Estimates for ideal, clean interfaces

Task: estimate the ML-r²SCAN+rVV10 result for Co(0001) on Mo-ended SrMoO3(001) (cubic perovskite structure) (remark: this method has passed no lab check, and failed one on pairs that react).
Answer: work of separation 2.49 J/m²

Task: estimate the ML-r²SCAN+rVV10 result for P-6m2 TaN(10-10) deposited on Fm-3m LaS(100).
Answer: work of separation 1.97 J/m²

Task: estimate the ML-r²SCAN+rVV10 result for P6_3/m Nb3S4(10-10) deposited on I-42d CuAlSe2(110) (remark: this method failed a lab check: work of separation).
Answer: work of separation 0.92 J/m²

Q: What does ML-r²SCAN+rVV10 give for P6222 NbSi2(10-10) on Pm-3m MgAu(100)?
A: The work of separation is 2.49 J/m².

Q: What does ML-r²SCAN+rVV10 give for I-42m Cu2CdSnTe4(103) deposited on P-3m1 ZrS2(0001)?
A: The work of separation is 0.24 J/m².

Task: estimate the ML-r²SCAN+rVV10 result for Cmcm CrB(021) on Pbcn FeAl3Si2(110).
Answer: work of separation 4.66 J/m²

Task: estimate the ML-r²SCAN+rVV10 result for Pmmn Cu3Al(021) deposited on P4/mmm NbRu(110).
Answer: work of separation 3.92 J/m²

Q: What does ML-r²SCAN+rVV10 give for P4_12_12 TeO2(110) deposited on P6_3/m PrBr3(10-10)?
A: The work of separation is 0.23 J/m².